ML-r²SCAN gives Bi<sub>6</sub>Ni<sub>4</sub>YZnZr<sub>3</sub> (P4mm) a stiffness matrix element C<sub>11</sub> of 153 GPa.
ML-r²SCAN predicts that AgInO<sub>8</sub>S<sub>2</sub> (C2/m) has a stiffness matrix element C<sub>11</sub> of 78 GPa.
ML-r²SCAN+rVV10 predicts that Pt<sub>2</sub>SbSr<sub>5</sub> (I4/mcm) has a stiffness matrix element C<sub>11</sub> of 64 GPa.
ML-r²SCAN predicts that AgAl<sub>2</sub>Dy (R-3m) has a stiffness matrix element C<sub>11</sub> of 164 GPa.
ML-r²SCAN gives Hg<sub>2</sub>O<sub>6</sub>Se<sub>2</sub>Te<sub>3</sub>Y<sub>9</sub> (P-4) a stiffness matrix element C<sub>11</sub> of 151 GPa.
ML-r²SCAN gives BRuO4 (Cmcm) a stiffness matrix element C<sub>11</sub> of 377 GPa.
ML-r²SCAN predicts that Ti3Cu2Au (P4/mmm) has a stiffness matrix element C<sub>11</sub> of 193 GPa.
ML-r²SCAN gives Ni<sub>21</sub>P<sub>6</sub>Sn<sub>2</sub> (Fm-3m) a stiffness matrix element C<sub>11</sub> of 292 GPa.
ML-r²SCAN predicts that Al<sub>4</sub>BaInPd<sub>10</sub>Si (Pmmm) has a stiffness matrix element C<sub>11</sub> of 172 GPa.
ML-r²SCAN gives BaGa<sub>2</sub>O<sub>6</sub>Si (C2/c) a stiffness matrix element C<sub>11</sub> of 98 GPa.
ML-r²SCAN predicts that Ga<sub>5</sub>Pd<sub>6</sub>Sc (Amm2) has a stiffness matrix element C<sub>11</sub> of 198 GPa.
ML-r²SCAN gives AgO<sub>5</sub>PdV (R3) a stiffness matrix element C<sub>11</sub> of 168 GPa.
ML-r²SCAN+U predicts that Cu<sub>3</sub>F<sub>7</sub>O (C222<sub>1</sub>) has a stiffness matrix element C<sub>11</sub> of 123 GPa.
ML-r²SCAN predicts that Cr<sub>4</sub>Se<sub>3</sub>Te<sub>3</sub> (Pm-3m) has a stiffness matrix element C<sub>11</sub> of 107 GPa.
ML-r²SCAN gives HfMg<sub>2</sub>N<sub>4</sub>Sn (P2/m) a stiffness matrix element C<sub>11</sub> of 401 GPa.
ML-r²SCAN gives Cr<sub>3</sub>InSe<sub>8</sub>Ti (R3m) a stiffness matrix element C<sub>11</sub> of 95 GPa.
ML-r²SCAN+rVV10 predicts that Ba<sub>6</sub>Ge<sub>3</sub>HgIrSe<sub>4</sub> (C2/m) has a stiffness matrix element C<sub>11</sub> of 67 GPa.
ML-r²SCAN predicts that Cd<sub>8</sub>O<sub>24</sub>Ti<sub>7</sub>Zr (R3) has a stiffness matrix element C<sub>11</sub> of 296 GPa.
ML-r²SCAN gives In<sub>7</sub>Ir<sub>2</sub>Zr (I4/mmm) a stiffness matrix element C<sub>11</sub> of 170 GPa.
ML-r²SCAN predicts that SrCu5Ga7 (Imm2) has a stiffness matrix element C<sub>11</sub> of 168 GPa.
ML-r²SCAN gives F<sub>2</sub>Hg<sub>2</sub>O<sub>9</sub>Zr<sub>4</sub> (P2<sub>1</sub>) a stiffness matrix element C<sub>11</sub> of 233 GPa.
ML-r²SCAN+rVV10 and r²SCAN gives La3PS6 (Cmc21) a stiffness matrix element C<sub>11</sub> of 83 GPa.
ML-r²SCAN gives AlCr<sub>6</sub>Fe (C2/m) a stiffness matrix element C<sub>11</sub> of 261 GPa.
ML-r²SCAN predicts that IrSnV<sub>6</sub> (Pm-3) has a stiffness matrix element C<sub>11</sub> of 363 GPa.